Rough figures, taken from calculations and perturbed at random.

The short answer is that the approximate r2SCAN meta-GGA E_m in the (1 0 0) plane (upper bound) for Be interstitial migration in disilicon dinitride oxide (No. 36, orthorhombic, doubly positive) is about 2.3 eV.
For the binding energy (energy cost of separating the pair) for neutral defects of Zn on Ga's site next to a vacancy of Ga in β-Ga2O3 (C2/m) (remark: Zn_Ga–v_Ga can rearrange into a lower defect; v_Ga can rearrange into a lower defect), approximate HSE06 hybrid DFT yields about 1.6 eV.
Property: CBO (In0.6875Al0.3125As0.5625P0.4375 − InP); system: InP/In0.6875Al0.3125As0.5625P0.4375, coherently strained to (110)-oriented InP; approximate HSE06 + SOC value: 0.1 eV.
The interfacial work of separation obtained with approximate r²SCAN+rVV10 for cubic ThTe (110) covered by cubic Mo3Si (110) is 2.48 J/m^2.
If approximate r2SCAN meta-GGA is used for Al on Ga's site next to Fe on Ga's site in beta-Ga2O3 (C2/m), the resulting (0/+) thermodynamic transition level above the valence band edge is about 0.5 eV.
Question: For a Cu3Be gate on SiO2 (remark: a learned potential made the glass), what is the unrelaxed W_sep in approximate r2SCAN meta-GGA? Answer: 0.52 J/m^2.
